Note: every value here is a machine-learned estimate of the named method's result; none was calculated or measured. Some random noise has been added.

For the neutral-state binding energy for the Cu-on-Sn substitution adjacent to Ru substituting for Sn in rutile SnO2, the ML-HSE06 value is 1.0 eV.
For the defect binding energy (pair and separate parts all uncharged, positive means bound) of an extra Co atom between lattice sites directly beside the Si-on-W substitution in WSe2 (P63/mmc), ML-HSE06 yields about 2.6 eV.
Checked the ML-HSE06 neutral binding energy (referenced to the two isolated neutral defects, positive if pairing is favoured) for S occupying one Ge site as a nearest neighbour of a substitutional Sn atom in Ge and got 0.7 eV.
For the interface between W(110) and rock salt-type NaF(001) containing 9.6 atoms/nm² of F (remark: this method failed a lab check: a work of adhesion's change between two substrates), we find the ML-r2SCAN+rVV10 interfacial work of separation to be about 0.6 J/m2.
ML-HSE06 puts the binding energy (neutral pair relative to its separate neutral parts, positive if bound) for a defect pair in GeO2 (P3121) with an interstitial Li atom next to one Pt atom in an interstitial position at 1.8 eV.
Based on ML-HSE06, the neutral-pair binding energy for SiGe (F-43m) with an interstitial W atom sitting right next to one Sn atom in place of a host Ge atom is estimated at 0.2 eV.
We report the ML-HSE06 defect-pair binding energy (all species neutral, positive for attraction) for HfO2 (Pca21) containing one Cd atom in place of a host Hf atom and the P_O substitutional defect as nearest neighbours as 2.5 eV.
